Neural-network predictions for known or invented materials

We ran ML-r2SCAN on the (103) surface of CdYGaTe4 (I-4) and found that its surface energy is 0.33 J/m². When non-crystalline B13.9Ti11.8Te10O64.3 is calculated with ML-r2SCAN+rVV10 (remark: a learned potential made the glass), the Young's modulus is 58 GPa. When a 4H-SiC channel with a Sr2Y2O5 dielectric is calculated with ML-r2SCAN with hybrid band edges (remark: a learned potential made the glass; this method failed a lab check), the electron barrier is -0.39 eV. We ran ML-r2SCAN on CuNbO3 (R-3) and found that its mean lattice thermal conductivity with one isotope of each element at 300 K by the Boltzmann equation in r2SCAN is 2.05 W/(m K). When the H interstitial in RbTmO2 (R-3m) (in the growth limit that most favours this defect) is calculated with ML-r2SCAN with HSE06 band edges (remark: further charges may be stable), the formation energy with Fermi level in mid gap is 1.28 eV. When AgAl2S4 (Fd-3m) is calculated with ML-HSE06, the estimated band gap is 0.00 eV. We ran ML-r2SCAN+rVV10 on a face-centered cubic Pd(111)/orthorhombic AlGaN2(010) [wurtzite (10-10)] junction (remark: this method failed a lab check) and found that its work of separation is 2.58 J/m². We ran ML-G0W0 with spin-orbit coupling on AgLiSc2Te4 (I-4) and found that its estimated band gap is 2.40 eV. We ran ML-r2SCAN+rVV10 on amorphous Si64B23Pb13 oxynitride with 48% N (remark: a learned potential made the glass) and found that its formation energy is -1.81 eV/atom. When the (110) surface of Zn3CrN4 (Pmn21) (from the bulk band edges) is calculated with ML-r2SCAN, the ionization potential is 5.32 eV. When Zn4Ni (R-3m) is calculated with ML-r2SCAN, from the Fermi surface, the mean plasma frequency is 7.15 eV. When the Ti2CCl2/1L ZrS3 contact is calculated with ML-r2SCAN+rVV10, the unrelaxed work of separation is 0.28 J/m². When Cs2Mo2O7 (P-1) is calculated with ML-HSE06, the electronic permittivity is 2.83. We ran ML-r2SCAN+rVV10 on CuZn(110)/SiO2(100) (rutile type) (remark: this method failed a lab check) and found that its work of separation is 0.30 J/m². We ran ML-PBEsol on the (10-12) surface of Sr5Gd4HfRu2N11 (P-3m1) and found that its work function is 2.63 eV. When non-crystalline Sn17.7Zn11.9Mg11.5O58.8 is calculated with ML-r2SCAN (remark: a learned potential made the glass), the static dielectric constant is 13.6. When the (221) Ni2Th7O12 surface (Cmmm) is calculated with ML-r2SCAN, the surface energy is 1.09 J/m². When VAl2F11 (Ibam) is calculated with ML-r2SCAN+U, the hole mass is 11.7 m_e. When BaSrBi8O14 (P21) is calculated with ML-r2SCAN+rVV10, the estimated band gap is 2.57 eV. When Ca14Ti13H2O39 (Pm) is calculated with ML-HSE06, the electronic permittivity is 4.51. When the (210) ordered Hg0.2Cd0.8S surface (I-4) is calculated with ML-r2SCAN, the ionization potential is 6.15 eV. We ran ML-r2SCAN on the (110) CrNi2B4 surface (Immm) and found that its surface energy is 1.96 J/m². We ran ML-RPBE on the (001) Hf4Re3Rh surface (Pmmm) and found that its adsorption energy of H by RPBE is -0.96 eV. We ran ML-HSE06+SOC on the In0.25Ga0.75As0.125Sb0.875–MgS0.4375Te0.5625 heterointerface, (001) orientation, at the in-plane lattice constant of InP (remark: this method failed a lab check) and found that its hole barrier from the first layer into the second is 1.69 eV.